FeZn7Al12 in R-3 by ML-r2SCAN -> ωp 4.35 eV
SrLa3Ni2B4 in Amm2, (001) surface by ML-PBEsol -> workfunction 2.81 eV
Ca (111)/Al-terminated Ta2AlC (0001) stack by ML-r2SCAN+rVV10 (remark: this method failed a lab check) -> interfacial work of separation 1.96 J/m^2
C18H18CuN8O16 in #2 by ML-r2SCAN+rVV10 -> E_form -0.42 eV per atom
I4/mmm Hf3Te2(001) on R-3m KErS2(10-14) by ML-r2SCAN+rVV10 with HSE06 band edges (remark: this method failed a lab check; 4f levels left out) -> barrier height ΦBn 1.97 eV
amorphous Si49Al32Hf19 oxide by ML-r2SCAN with HSE06's shift (remark: a learned potential made the glass; this method failed a lab check) -> predicted optical band gap Eg from the Tauc plot 6.19 eV
amorphous SiO2/HfO2 with an oxide layer of 50% Dy and 50% In by ML-r2SCAN (remark: a learned potential made the glass; this method failed a lab check; the HfO2 is largely crystalline) -> threshold voltage shift -0.249 V
CePdRu2B2 in #65 by ML-r2SCAN -> elastic shear modulus 107 GPa
Y3Tl2InS12 in P-1 by ML-r2SCAN -> elastic shear modulus 16.6 GPa
Ba14Bi9Os7O45 (011) surface in #2, from the bulk band edges by ML-HSE06 -> ionization potential (IP) 3.83 eV
AgAuMgF6 in P-31c by ML-r2SCAN and HSE06 -> optical dielectric constant 3.76
Fm-3m YN(100) on F-43m CdTe(110) by ML-r2SCAN+rVV10 with HSE06 band edges -> valence-band offset (YN minus CdTe) 0.09 eV
magnesium fluorosilicate in #166, Zn substitutional on Si by ML-r2SCAN with HSE06 band edges (remark: further charges may be stable) -> E(0/-) - E_VBM 3.15 eV
XeF2 (101)/cubic C (110) interface by ML-r2SCAN+rVV10 with HSE06 band edges -> valence-band offset (XeF2 minus C) -0.02 eV
Ca2ZrO4 in R-3 by ML-r2SCAN, quasi-harmonic to first order -> mean linear thermal expansion coefficient at 300 K from r2SCAN 4.9 ×10⁻⁶ K⁻¹
glassy Ca0.8Si0.2O1.2 by ML-r2SCAN+rVV10 (remark: a learned potential made the glass) -> elastic modulus 73 GPa
glassy zirconium magnesium oxynitride (Mg/(Zr+Mg) = 0.18, N/(N+O) = 0.38) by ML-r2SCAN+rVV10 (remark: a learned potential made the glass) -> elastic modulus 145 GPa
K6NpZn6Mo2O18 in R-3 by ML-r2SCAN+U -> predicted band-gap energy 2.17 eV
Bi3Se2Br in #65 by ML-r2SCAN+rVV10 -> ωp 4.18 eV
AgNb2Se4 in #62, interchange of one Nb atom and one Ag atom, charge: 0 by ML-r2SCAN -> E_f (close antisite pair) 2.78 eV
BaPdCuSn2 in P4/nmm by ML-r2SCAN -> ωp 4.64 eV
β-AlGa0.75In0.25O3/β-AlGaO3 interface on β-In0.25Ga1.75O3(010) by an ML model of a dielectric-dependent hybrid with spin–orbit coupling (remark: this method failed a lab check) -> conduction-band offset (β-AlGaO3 minus β-AlIn0.25Ga0.75O3) 0.40 eV
Mn2B4MoC in Fdd2 by ML-r2SCAN -> elastic shear modulus 187 GPa
K6Si2O9Te (110) surface in #225 by ML-r2SCAN -> ionization potential (IP) 3.65 eV
Sc10Al3Mo6N29 (0001) surface in #156 by ML-PBEsol -> specific surface energy 1.00 J/m^2
Ba9GdCuS3O8 in #9 by ML-r2SCAN -> total (electronic + ionic) dielectric constant 22.3
Os (0001)/BeO (10−10) stack by ML-r2SCAN+rVV10 with HSE06 band edges -> barrier height ΦBn 5.64 eV
Nb5Ni2Hg3O15F5 in #2 by ML-r2SCAN -> bulk modulus 111 GPa
CdO (100)/PrN (100) interface by ML-r2SCAN+rVV10 with HSE06 band edges (remark: 4f levels left out) -> valence-band offset (CdO minus PrN) -1.37 eV
La2Zn4AlSi3 in #115 by ML-r2SCAN -> elastic shear modulus 49 GPa
MgAu (110) grown on NiAl (110) by ML-r2SCAN+rVV10 (remark: this method failed a lab check) -> interfacial work of separation 2.36 J/m^2
Hf2Te in I4/mmm by ML-r2SCAN -> mean linear CTE at 300 K 9.8 ×10⁻⁶ K⁻¹